ML-r²SCAN+rVV10 predicts that amorphous Si89Fe11 oxide (remark: a learned potential made the glass) has an E<sub>form</sub> of -2.91 eV/atom.
ML-DFT-r2SCAN gives glassy Fe-B-Nb (21 at.% B and 10 at.% Nb, balance Fe) (remark: a learned potential made the glass) an E<sub>form</sub> of 0.02 eV/atom.
ML-r²SCAN+rVV10 gives Te-Ba-O glass (cation ratio Te:Ba = 88:12) (remark: a learned potential made the glass) an E<sub>form</sub> of -1.31 eV/atom.
ML-r²SCAN+rVV10 predicts that phosphorus gallium zinc oxide glass (P<sub>0.57</sub>Ga<sub>0.35</sub>Zn<sub>0.08</sub>O<sub>2.03</sub>) (remark: a learned potential made the glass) has an E<sub>form</sub> of -2.28 eV/atom.
ML-r²SCAN+rVV10 predicts that amorphous Sc55Zr26La12Al7 oxide (remark: a learned potential made the glass) has an E<sub>form</sub> of -3.72 eV/atom.
ML-DFT-r2SCAN predicts that glassy Fe-B-P-Nb (20 at.% B, 16 at.% P and 16 at.% Nb, balance Fe) (remark: a learned potential made the glass) has an E<sub>form</sub> of -0.19 eV/atom.
ML-r²SCAN+rVV10 gives Hf<sub>14.7</sub>Zr<sub>11.6</sub>Si<sub>10.5</sub>Y<sub>1.9</sub>O<sub>30.6</sub>N<sub>30.6</sub> glass (remark: a learned potential made the glass) an E<sub>form</sub> of -2.49 eV/atom.
ML-r²SCAN+rVV10 predicts that magnesium strontium zirconium oxide glass (Mg<sub>0.68</sub>Sr<sub>0.24</sub>Zr<sub>0.08</sub>O<sub>1.08</sub>) (remark: a learned potential made the glass) has an E<sub>form</sub> of -2.98 eV/atom.
ML-r²SCAN+rVV10 predicts that Na<sub>35.7</sub>Al<sub>20.9</sub>O<sub>31.7</sub>N<sub>11.7</sub> glass (remark: a learned potential made the glass) has an E<sub>form</sub> of -2.04 eV/atom.
ML-DFT-r2SCAN gives glassy Ni-Ga-Co-P (28 at.% Ga, 27 at.% Co and 8 at.% P, balance Ni) (remark: a learned potential made the glass) an E<sub>form</sub> of -0.19 eV/atom.
ML-r²SCAN+rVV10 gives zirconium hafnium barium oxide glass (Zr<sub>0.47</sub>Hf<sub>0.37</sub>Ba<sub>0.16</sub>O<sub>1.84</sub>) (remark: a learned potential made the glass) an E<sub>form</sub> of -3.65 eV/atom.
ML-r²SCAN+rVV10 gives As-Se-In glass (42 at.% Se and 5 at.% In, balance As) (remark: a learned potential made the glass) an E<sub>form</sub> of -0.04 eV/atom.
ML-r²SCAN+rVV10 predicts that amorphous Ti35Hf31Ge25La9 oxide (remark: a learned potential made the glass) has an E<sub>form</sub> of -3.08 eV/atom.
ML-r²SCAN+rVV10 gives amorphous Ga85Sb15 oxide (remark: a learned potential made the glass) an E<sub>form</sub> of -1.93 eV/atom.
ML-r²SCAN+rVV10 gives H-Hf-C glass (36 at.% Hf and 11 at.% C, balance H, density 2.213 g/cm³) (remark: a learned potential made the glass) an E<sub>form</sub> of -0.58 eV/atom.
ML-r²SCAN+rVV10 predicts that silicon boron titanium aluminum oxide glass (Si<sub>0.56</sub>B<sub>0.25</sub>Ti<sub>0.11</sub>Al<sub>0.08</sub>O<sub>1.835</sub>) (remark: a learned potential made the glass) has an E<sub>form</sub> of -2.91 eV/atom.
ML-r²SCAN+rVV10 gives Si<sub>31.4</sub>La<sub>4.9</sub>Zr<sub>1.5</sub>O<sub>40.4</sub>N<sub>21.8</sub> glass (remark: a learned potential made the glass) an E<sub>form</sub> of -2.37 eV/atom.
ML-r²SCAN+rVV10 gives (Hf<sub>0.82</sub>Ti<sub>0.13</sub>Si<sub>0.05</sub>)O<sub>2</sub> glass (remark: a learned potential made the glass) an E<sub>form</sub> of -3.64 eV/atom.
ML-r²SCAN+rVV10 predicts that B<sub>0.227</sub>C<sub>0.348</sub>N<sub>0.424</sub>:H glass (34 at.% H, density 2.080 g/cm³) (remark: a learned potential made the glass) has an E<sub>form</sub> of -0.39 eV/atom.
ML-r²SCAN+rVV10 predicts that Zr<sub>24.5</sub>W<sub>11</sub>O<sub>29.7</sub>N<sub>34.8</sub> glass (remark: a learned potential made the glass) has an E<sub>form</sub> of -2.18 eV/atom.
ML-r²SCAN+rVV10 predicts that zirconium yttrium oxide glass (Zr<sub>0.53</sub>Y<sub>0.47</sub>O<sub>1.765</sub>) (remark: a learned potential made the glass) has an E<sub>form</sub> of -3.76 eV/atom.
ML-r²SCAN+rVV10 gives Ta-Zn-O glass (cation ratio Ta:Zn = 90:10) (remark: a learned potential made the glass) an E<sub>form</sub> of -2.95 eV/atom.
ML-DFT-r2SCAN predicts that glassy Ca-Ti-Zr (21 at.% Ti and 3 at.% Zr, balance Ca) (remark: a learned potential made the glass) has an E<sub>form</sub> of 0.18 eV/atom.
ML-r²SCAN+rVV10 predicts that C-H-Fe glass (24 at.% H and 22 at.% Fe, balance C, density 2.412 g/cm³) (remark: a learned potential made the glass) has an E<sub>form</sub> of 0.39 eV/atom.
ML-r²SCAN+rVV10 predicts that Ti<sub>19.7</sub>Si<sub>17.5</sub>O<sub>39.6</sub>N<sub>23.2</sub> glass (remark: a learned potential made the glass) has an E<sub>form</sub> of -2.39 eV/atom.
ML-r²SCAN+rVV10 predicts that aluminum yttrium silicon hafnium oxide glass (Al<sub>0.48</sub>Y<sub>0.25</sub>Si<sub>0.15</sub>Hf<sub>0.12</sub>O<sub>1.635</sub>) (remark: a learned potential made the glass) has an E<sub>form</sub> of -3.42 eV/atom.
ML-r²SCAN+rVV10 gives Al<sub>21.1</sub>Si<sub>13.2</sub>Sn<sub>7</sub>O<sub>31.7</sub>N<sub>27</sub> glass (remark: a learned potential made the glass) an E<sub>form</sub> of -1.98 eV/atom.
ML-r²SCAN+rVV10 gives calcium silicon magnesium oxide glass (Ca<sub>0.54</sub>Si<sub>0.27</sub>Mg<sub>0.19</sub>O<sub>1.27</sub>) (remark: a learned potential made the glass) an E<sub>form</sub> of -3.18 eV/atom.
ML-r²SCAN+rVV10 predicts that amorphous Si84B7Ti6Al3 oxide (remark: a learned potential made the glass) has an E<sub>form</sub> of -2.97 eV/atom.
ML-r²SCAN+rVV10 gives amorphous Hf56Mo44 oxide (remark: a learned potential made the glass) an E<sub>form</sub> of -3.03 eV/atom.
ML-r²SCAN+rVV10 gives amorphous Fe31Ti28Nb23Si18 oxide (remark: a learned potential made the glass) an E<sub>form</sub> of -2.82 eV/atom.
ML-r²SCAN+rVV10 gives amorphous Ti62Hf31Al7 oxide (remark: a learned potential made the glass) an E<sub>form</sub> of -3.43 eV/atom.